Wherever a method is named below, the value is a machine-learned estimate of what it would give, not a calculation or measurement. Some random noise has been added.

Surrogate HSE06 | a dopant-vacancy complex of composition N3SeV in germanium | cluster binding energy (isolated neutral vacancy and dopants minus the neutral cluster) | 8.1 eV
We consider one Mo atom in an interstitial position at the buried interface of Cu3Se2-covered Si(110) (remark: an idealized interface), for which the surrogate r2SCAN segregation energy (energy change on moving the dopant from inside the semiconductor to its most stable interface site) is -2.16 eV.
Evaluating the defect-defect binding energy for B occupying one Hf site and a single P atom replacing O side by side in monoclinic HfO2 (remark: all defects neutral) with surrogate HSE06 gives about 3.27 eV.
The surrogate r2SCAN value of the solute segregation energy (energy with the dopant at its preferred interface site less that with it in the semiconductor) for one Al atom in place of a host Ge atom in the interfacial region of Sc (hcp)/Ge(110) (remark: an idealized interface) is -0.62 eV.
Modelling the first-neighbour pair formed by an interstitial Co atom and Y on a host lattice site in silicon with surrogate HSE06, one finds that the pair binding energy (energy of the isolated neutral defects minus that of the neutral pair) is about 1.8 eV.
Using surrogate HSE06, we find that the pair stabilization energy (energy saved by combining two neutral defects into a neutral complex) for an interstitial Ag atom next to Bi on the P sublattice in GaP (F-43m) is about 0.0 eV.
For the defect-pair binding energy for zinc-blende GaAs containing one H atom in an interstitial position and the Na-on-Ga substitution as nearest neighbours (remark: all defects neutral), the surrogate HSE06 value is 2.24 eV.
Here the neutral-state binding energy for an interstitial C atom adjacent to Cr occupying one Si site in Si is given by surrogate HSE06 as 2.9 eV.
The surrogate r2SCAN prediction for the film-substrate work of separation (including relaxation, with the impurity remaining on the surface where it is more stable) of the interface between Al3Sc(111) and rock salt-type TaN(001) containing 4.2e14 S atoms per square centimetre (remark: not checked against measurements) is about 0.53 J/m2.
Within surrogate HSE06, the pair dissociation energy (energy needed to split the neutral pair into isolated neutral defects) for Al at an interstitial site and the Au-on-Ge substitution in adjacent positions in the SiGe, ordered as zinc blende (the real alloy is random) lattice comes to about 2.3 eV.
This section concerns the Bi_Ge substitutional defect where ScSb (relaxed from COD 1527139) meets Ge(001) (remark: an idealized interface), whose segregation energy (minimum dopant energy over interface sites minus its energy within the semiconductor) in surrogate r2SCAN is -1.2 eV.
Note on Ga substituting for Si located at the Si(111)/CuZn boundary (remark: an idealized interface): interface segregation energy (lowest-energy interface site minus semiconductor bulk site) with surrogate r2SCAN is -0.8 eV.
The surrogate HSE06 prediction for the binding energy (cost of moving the two defects far apart, all species neutral) of Br substituting for O with the Fe interstitial as its nearest neighbour in bixbyite Sc2O3 is -1.0 eV.
The entry for Te on the Si sublattice where Au3Zn meets Si(111) (remark: an idealized interface) records the surrogate r2SCAN dopant segregation energy as -1.8 eV.
If surrogate r2SCAN+rVV10 is used for the Al(001)-on-C49-type HfSi2(111) interface carrying Cl impurities at 3.9e14 cm⁻² (remark: this method has passed no lab check, and failed one on pairs that react), the resulting relaxed work of separation (cost per unit area of detaching the film, with the impurity on the more favourable face) is 1.09 J/m².
The entry for a vacant lattice site directly beside Hf at an interstitial site in silicon records the surrogate HSE06 defect-pair binding energy (all species neutral, positive for attraction) as about 3.02 eV.
The pair binding energy (neutral charge states, negative if unbound) obtained with surrogate HSE06 for the Na_i defect adjacent to interstitial Cr in ZnTe (F-43m) is 0.9 eV.
